ML estimates:

When amorphous Ag83Ti17 oxide is calculated with ML-r²SCAN+rVV10 (remark: a learned potential made the glass), the ΔEf is -1.21 eV atom⁻¹.
When amorphous Sn0.69B0.25Zn0.06O1.815 is calculated with ML-r²SCAN+rVV10 (remark: a learned potential made the glass), the ΔEf is -1.87 eV atom⁻¹.
We ran ML-r²SCAN+rVV10 on amorphous Te43Sc34Pb23 oxide (remark: a learned potential made the glass) and found that its ΔEf is -2.01 eV atom⁻¹.
We ran ML-r²SCAN+rVV10 on amorphous Al70Ti18Si8Zn4 oxide (remark: a learned potential made the glass) and found that its ΔEf is -3.17 eV atom⁻¹.
When amorphous Al24Mo64Zr12 is calculated with ML-r2SCAN (remark: a learned potential made the glass), the ΔEf is 0.07 eV atom⁻¹.
We ran ML-r²SCAN+rVV10 on amorphous Sb68As23B9 oxide (remark: a learned potential made the glass) and found that its ΔEf is -1.48 eV atom⁻¹.
When amorphous Hf0.55La0.24Si0.18Al0.03O1.865 is calculated with ML-r²SCAN+rVV10 (remark: a learned potential made the glass), the ΔEf is -3.61 eV atom⁻¹.
When amorphous As21Ge31Sb5Te43 is calculated with ML-r²SCAN+rVV10 (remark: a learned potential made the glass), the ΔEf is 0.07 eV atom⁻¹.
We ran ML-r²SCAN+rVV10 on amorphous S50Ga4Se46 (remark: a learned potential made the glass) and found that its ΔEf is 0.05 eV atom⁻¹.
When amorphous Mg0.7Hf0.3O1.3 is calculated with ML-r²SCAN+rVV10 (remark: a learned potential made the glass), the ΔEf is -3.21 eV atom⁻¹.
When amorphous Al0.55Sr0.45O1.275 is calculated with ML-r²SCAN+rVV10 (remark: a learned potential made the glass), the ΔEf is -3.25 eV atom⁻¹.
We ran ML-r2SCAN on amorphous Au11Fe23W59Zr7 (remark: a learned potential made the glass) and found that its ΔEf is 0.36 eV atom⁻¹.